ML estimates for real and hypothetical materials:

We ran ML-r2SCAN on Al₆PdY₂ (space group Pmm2, no. 25) and found that its absorptive part of the interband relative permittivity at 2 eV is 25.4. We ran ML-r2SCAN on Fe₁₂ErB₆ (space group Amm2, no. 38) and found that its absorptive part of the interband relative permittivity at 2 eV is 21.5. We ran ML-r2SCAN+rVV10 on La₄GeAsRu₂ (space group P2/m, no. 10) and found that its absorptive part of the interband relative permittivity at 2 eV is 17.7. We ran ML-r2SCAN on BiNbTaSc (space group Pm3̄m, no. 221) and found that its absorptive part of the interband relative permittivity at 2 eV is 23.0. We ran ML-r2SCAN+rVV10 on Y₂SiP (space group Cmcm, no. 63) and found that its absorptive part of the interband relative permittivity at 2 eV is 10.3. We ran ML-r2SCAN on Ba3Pd6Ga2 (space group Im-3m) and found that its absorptive part of the interband relative permittivity at 2 eV is 12.9. We ran ML-r2SCAN on SrCu4Al2 (space group I4/mcm) and found that its absorptive part of the interband relative permittivity at 2 eV is 8.4. We ran ML-r2SCAN on Te₃Mn (space group Pnnm, no. 58) and found that its absorptive part of the interband relative permittivity at 2 eV is 15.3. When NiRhLa₂Si₂ (space group P6̄m2, no. 187) is calculated with ML-r2SCAN, the absorptive part of the interband relative permittivity at 2 eV is 11.5. We ran ML-r2SCAN on Ta3FeGe12As2 (space group C2/m) and found that its absorptive part of the interband relative permittivity at 2 eV is 28.8. We ran ML-r2SCAN on BeCu₃ (space group P4₂/n, no. 86) and found that its absorptive part of the interband relative permittivity at 2 eV is 11.4. When ZrNb5B4 (space group C2/m) is calculated with ML-r2SCAN, the absorptive part of the interband relative permittivity at 2 eV is 22.4. We ran ML-r2SCAN on HfScBiAs (space group P-3m1) and found that its absorptive part of the interband relative permittivity at 2 eV is 15.9. We ran ML-r2SCAN on InMgY₂C (space group P4/mmm, no. 123) and found that its absorptive part of the interband relative permittivity at 2 eV is 12.4. When BiLa₂As (space group P6₃/mmc, no. 194) is calculated with ML-r2SCAN, the absorptive part of the interband relative permittivity at 2 eV is 7.9. We ran ML-r2SCAN on Zr2InGaCu2NiRu (space group Pmmm) and found that its absorptive part of the interband relative permittivity at 2 eV is 19.4. We ran ML-r2SCAN on Zn₂ZrGe₂ (space group P4/nmm, no. 129) and found that its absorptive part of the interband relative permittivity at 2 eV is 30.5. When LaNiAl3 (space group I4mm) is calculated with ML-r2SCAN, the absorptive part of the interband relative permittivity at 2 eV is 18.8. We ran ML-r2SCAN on CoLuGe₂ (space group Cmcm, no. 63) and found that its absorptive part of the interband relative permittivity at 2 eV is 11.4. We ran ML-r2SCAN on Nb₈Ba₃ (space group Immm, no. 71) and found that its absorptive part of the interband relative permittivity at 2 eV is 18.8. When RhIrNi₈Hf₂ (space group P6̄m2, no. 187) is calculated with ML-r2SCAN, the absorptive part of the interband relative permittivity at 2 eV is 25.7. We ran ML-r2SCAN on Pt₄Cu₂Zn₃Y₃Sr₆ (space group P6̄m2, no. 187) and found that its absorptive part of the interband relative permittivity at 2 eV is 11.0. We ran ML-r2SCAN+rVV10 on SnHfCuS₃ (space group Pmma, no. 51) and found that its absorptive part of the interband relative permittivity at 2 eV is 7.0. When Sr₄GaSiNi₈Ge₂ (space group Amm2, no. 38) is calculated with ML-r2SCAN, the absorptive part of the interband relative permittivity at 2 eV is 12.2. When Cu₆La₁₂Ge (space group Im3̄, no. 204) is calculated with ML-r2SCAN, the absorptive part of the interband relative permittivity at 2 eV is 17.4. We ran ML-r2SCAN on Ti₅ZnPt (space group C2/c, no. 15) and found that its absorptive part of the interband relative permittivity at 2 eV is 24.4. We ran ML-r2SCAN on Ga₃Zn₃Mg₃Th₂Ge₄ (space group Pm, no. 6) and found that its absorptive part of the interband relative permittivity at 2 eV is 29.8. We ran ML-r2SCAN on Cu6NiRh5 (space group Immm) and found that its absorptive part of the interband relative permittivity at 2 eV is 20.2. When Pd₉Ge₂Te (space group P4/mmm, no. 123) is calculated with ML-r2SCAN, the absorptive part of the interband relative permittivity at 2 eV is 34.9. We ran ML-r2SCAN+rVV10 on Y₄Sb₂AsBa (space group P2/m, no. 10) and found that its absorptive part of the interband relative permittivity at 2 eV is 8.6. When Y₂CaAs₂ (space group P4/mbm, no. 127) is calculated with ML-r2SCAN, the absorptive part of the interband relative permittivity at 2 eV is 9.8. We ran ML-r2SCAN on CaNi8Al2 (space group C2/m) and found that its absorptive part of the interband relative permittivity at 2 eV is 18.2.